Surrogate-model predictions

Compound	Method	Remark	Interface separation energy [J/m²]
Ru(10-11) grown on tetragonal GeO2(100)	ML-estimated r²SCAN+rVV10	this method failed a lab check: work of separation	1.49
Na(110) grown on Gd2BiO2(001)	ML-estimated r²SCAN+rVV10	-	1.42
HgPo(110) grown on Po(100)	ML-estimated r²SCAN+rVV10	-	0.75
Cd(0001) grown on BaCu2O2(100)	ML-estimated r²SCAN+rVV10	this method failed a lab check: work of separation	0.92
YCo5(11-21) grown on MgAu(110)	ML-estimated r²SCAN+rVV10	-	2.61
Im-3m W(110) on P63/mmc Ti(0001)	ML-estimated r²SCAN+rVV10	-	5.82
CoPt(101) grown on δ-NbN(100)	ML-estimated r²SCAN+rVV10	-	2.94
Ni3Si(110) grown on Hf2S(0001)	ML-estimated r²SCAN+rVV10	-	5.12